formula & theory & remark & density [g/cm³] \\
\hline
In$_{0.59}$Sn$_{0.32}$Zr$_{0.09}$O$_x$ glass & ML-r2SCAN+rVV10 & a learned potential made the glass & 6.63 \\
In$_{0.65}$Ga$_{0.26}$Ta$_{0.09}$O$_x$ glass & ML-r2SCAN+rVV10 & a learned potential made the glass & 6.69 \\
Ta$_{0.56}$Hf$_{0.37}$P$_{0.07}$O$_x$ glass & ML-r2SCAN+rVV10 & a learned potential made the glass & 7.72 \\
amorphous Y77Zr18Nb5 oxide & ML-r2SCAN+rVV10 & a learned potential made the glass & 5.22 \\
Si$_{0.52}$Nb$_{0.41}$P$_{0.07}$O$_x$ glass & ML-r2SCAN+rVV10 & a learned potential made the glass & 3.04 \\
Si$_{0.56}$Zn$_{0.27}$Y$_{0.17}$O$_x$ glass & ML-r2SCAN+rVV10 & a learned potential made the glass & 3.53 \\
La–P–N glass (54 at.% La, 5 at.% P and 41 at.% N) & ML-r2SCAN meta-GGA & a learned potential made the glass & 6.26 \\
silicon tin oxide glass (Sn/(Si+Sn) = 0.1) & ML-r2SCAN+rVV10 & a learned potential made the glass & 2.58 \\
amorphous Zr68Al25Ni7 oxide & ML-r2SCAN+rVV10 & a learned potential made the glass & 5.05 \\
non-crystalline Co–Ni–B (89 at.% Co, 2 at.% Ni and 9 at.% B) & ML-r2SCAN meta-GGA & a learned potential made the glass & 8.68 \\
gallium indium aluminum oxide glass (In/(Ga+In+Al) = 0.36, Al/(Ga+In+Al) = 0.22) & ML-r2SCAN+rVV10 & a learned potential made the glass & 5.46 \\
amorphous As27Ge27Ga19Se27 & ML-r2SCAN+rVV10 & a learned potential made the glass & 4.97 \\
amorphous Sb34La11Se55 & ML-r2SCAN+rVV10 & a learned potential made the glass & 5.41 \\
amorphous La67Se33 oxide & ML-r2SCAN+rVV10 & a learned potential made the glass & 5.68 \\
Si-Mg-O-N glass (cation ratio Si:Mg = 66:34, N/(N+O) = 0.18) & ML-r2SCAN+rVV10 & a learned potential made the glass & 2.72 \\
ZrMgYO$_x$ glass (Zr:Mg:Y = 85:8:7) & ML-r2SCAN+rVV10 & a learned potential made the glass & 5.37 \\
Nb-Ba-Al-O-N glass (cation ratio Nb:Ba:Al = 54:34:12, N/(N+O) = 0.23) & ML-r2SCAN+rVV10 & a learned potential made the glass & 4.90 \\
yttrium lanthanum oxide glass (La/(Y+La) = 0.12) & ML-r2SCAN+rVV10 & a learned potential made the glass & 5.22 \\
tin zinc indium oxide glass (Sn$_{0.44}$Zn$_{0.42}$In$_{0.14}$O$_{1.51}$) & ML-r2SCAN+rVV10 & a learned potential made the glass & 6.36 \\
amorphous Si77B23 oxynitride with 6% N & ML-r2SCAN+rVV10 & a learned potential made the glass & 2.16 \\
amorphous Y26Ag8Se66 & ML-r2SCAN+rVV10 & a learned potential made the glass & 5.42 \\
non-crystalline Ga–W–Ta (51 at.% Ga, 43 at.% W and 6 at.% Ta) & ML-r2SCAN meta-GGA & a learned potential made the glass & 12.90 \\
Si-P-Ba-O-N glass (cation ratio Si:P:Ba = 47:33:20, N/(N+O) = 0.46) & ML-r2SCAN+rVV10 & a learned potential made the glass & 3.48 \\
Te$_{0.57}$Y$_{0.29}$Si$_{0.14}$O$_x$ glass & ML-r2SCAN+rVV10 & a learned potential made the glass & 5.04 \\
amorphous As31Se37Ta32 & ML-r2SCAN+rVV10 & a learned potential made the glass & 7.81 \\
Hf-Sc-O-N glass (cation ratio Hf:Sc = 65:35, N/(N+O) = 0.14) & ML-r2SCAN+rVV10 & a learned potential made the glass & 7.88 \\
Ga–Sb–Se glass (12 at.% Ga, 6 at.% Sb and 82 at.% Se) & ML-r2SCAN+rVV10 & a learned potential made the glass & 4.52 \\
La$_{0.57}$Ta$_{0.36}$Zr$_{0.07}$O$_x$ glass & ML-r2SCAN+rVV10 & a learned potential made the glass & 6.98 \\
Sr$_{0.49}$La$_{0.28}$Al$_{0.23}$O$_x$ glass & ML-r2SCAN+rVV10 & a learned potential made the glass & 4.78 \\
amorphous Si56Nb44 oxynitride with 33% N & ML-r2SCAN+rVV10 & a learned potential made the glass & 3.73 \\
Si-Sn-O-N glass (cation ratio Si:Sn = 63:37, N/(N+O) = 0.32) & ML-r2SCAN+rVV10 & a learned potential made the glass & 4.13 \\
La-Hf-Si-O-N glass (cation ratio La:Hf:Si = 44:42:14, N/(N+O) = 0.42) & ML-r2SCAN+rVV10 & a learned potential made the glass & 7.29 \\